Approximate values: calculated results with some random noise added.

For the E_b (> 0 is attractive) for Zn_Al^{-} + v_Al^{2-} -> (Zn_Al–v_Al)^{3-} of a missing aluminum atom neighboring a zinc-for-aluminum substitution in wurtzite aluminium nitride (P63mc, hexagonal) (remark: Zn_Al–v_Al can rearrange into a lower defect; v_Al can rearrange into a lower defect), approximate PBE0 yields about -0.85 eV.
Based on approximate DFT-HSE06, the energy of the highest-lying transition state in which the impurity atom moves for C migration by the vacancy mechanism in Si2N2O (Cmc21, orthorhombic, on N's site, paired with a vacancy of N, charge 0) is estimated at 5.2 eV.
The valence band lineup (ScAl3N4 measured from MgBr2) obtained with approximate r²SCAN+rVV10 with HSE06 band edges for a ScAl3N4(010) [wurtzite (11-20)]/MgBr2(0001) junction is about 1.86 eV.
With approximate r²SCAN with HSE06 band edges, the hole barrier height for the interface between V2C and InP(001) (remark: this method failed its lab check) is 0.9 eV.
With exchange and correlation described by approximate r²SCAN+rVV10 with HSE06 band edges, the hole barrier height for Ta5Si3(101) on Cs2PtC2(10-10) (remark: this method failed a lab check: a barrier's change between two metals on one substrate) is 1.1 eV.
With the approximate PBE0 functional, the E_b (> 0 is attractive) for C_O^{3+} + Ga_Al^{0} -> (C_O–Ga_Al)^{3+} for a gallium-for-aluminum substitution neighboring a carbon-for-oxygen substitution in α-aluminium oxide works out to about 0.4 eV.
Modelling Ge on Al's site next to N on O's site in alpha-Al2O3 (R-3c) with approximate DFT-r2SCAN, one finds that the lowest energy found at a separation of 4.33 Å relative to the nearest-neighbor pair (charge state 0) is 1.07 eV.
The short answer is that the approximate DFT-r2SCAN work per unit area to separate the interface without relaxation for a crystalline Mo3W/amorphous HfO2 gate stack, interfacial oxygen 7 nm⁻² (remark: a learned potential made the glass) is about 2.9 J m-2.
Question: For In0.875Ga0.125As0.5P0.5/In0.875Al0.125As0.375P0.625 on GaAs0.5625Sb0.4375(110), what is the conduction band lineup (In0.875Al0.125As0.375P0.625 measured from In0.875Ga0.125As0.5P0.5) in approximate HSE06 + SOC? Answer: 0.27 eV.
This section concerns interstitial hydrogen neighboring a nitrogen-for-oxygen substitution in monoclinic hafnium dioxide (remark: the host may rearrange around N_O–H_i(+5); N_O–H_i(+5) may not be converged), whose metastable (4+/5+) CTL above the VBM in approximate DFT-r2SCAN is 0.31 eV.
According to approximate r²SCAN (VASP, unrelaxed), the n-SBH change for substitutional Ga on Si site 1 (2 Ge and 2 Si neighbors) in layer 4 of the a-Ti0.33(Si,Ge)0.67/Si0.5Ge0.5 interface (sample 3) equals about 1.0 eV.
At the approximate DFT-r2SCAN level, the most negative segregation energy for W in Ni at 700 K is -0.21 eV.
